Estimates, from a fitted model

# ML-estimated Debye temperature [K]; ML-estimated formation enthalpy [eV/atom]; ML-estimated melting temperature [kelvin]; ML-estimated highest phonon frequency [cm⁻¹]; ML-estimated thermal conductivity [W/m·K]
Ba3Cr2P8S20 = 226 -0.87 1075 600 1.1
Li2Sb9Se5 = 200 -0.32 784 256 0.8
Lu2Ni = 190 -0.37 1242 188 5.8
SbPdGe = 267 -0.36 994 239 15
CeTi5Pd = 274 -0.23 1335 280 2.6
BaCu1.23In0.77P2 = 306 -0.69 1346 299 2.5
InSBr = 169 -0.90 944 331 1.8
LiV2Si = 562 -0.36 1750 508 20
Nb3Li0.88N3.2O0.8 = 464 -1.45 2206 706 18
Gd1.65Bi0.35Ru2O6.94 = 438 -2.26 1794 699 2.7
BaGaPt = 163 -0.82 1334 207 7.4
Ir0.9Nb0.1 = 392 -0.24 2660 210 68
HoCu3.1Ga8.9 = 340 -0.26 937 259 33
Co0.1Au0.9 = 165 0.06 1155 159 66
Ca2SiS4 = 346 -1.80 1597 536 2.6
Tl2Ni3 = 231 0.03 1074 248 14
Ni2Cr3P3 = 475 -0.58 1547 452 5.2
Ti3Al0.4Ga0.6 = 457 -0.31 1739 328 7.0
Ca5Yb4Ce3As3O11 = 330 -3.08 2113 566 2.4
LaTa2Ge2N = 314 -0.87 2087 512 8
Co0.6Pt0.4Se2 = 261 -0.38 1192 264 2.9
Mn4.78Ru0.22Ge3 = 393 -0.21 1293 332 4.5
Fe6CoSi2 = 466 -0.26 1565 364 19
Nb20.4Ru5.13Rh0.57Ge3.9 = 400 -0.34 2162 299 12
Zr3Si = 312 -0.63 2060 330 6.6
Pm-3m Ni15Te15Ir2 = 241 -0.25 1252 236 10
LaCu0.12Ag0.28Te2 = 202 -1.39 1494 178 0.76
O16H8Cl2P2S2 = 302 -1.35 422 3126 1.3
Cr2VTe4 = 203 -0.43 1212 255 1.7
MgSi2Pd2 = 332 -0.62 1378 417 35
TbSiGa = 365 -0.68 1553 341 18
GdN6 = 302 -0.05 872 2158 3.4